Estimates, from a fitted model

Columns: ML-estimated enthalpy of formation from the elements [eV/atom]; ML-estimated hardness [GPa]; ML-estimated highest optical phonon frequency [cm⁻¹]
Y$_4$Sb$_2$S$_2$O$_{13}$, -2.7, 4.97, 1000
R-3m CuAl0.77Cr0.23O2, -2.2, 8.7, 790
Mg$_5$Rh$_4$, -0.42, 4.16, 320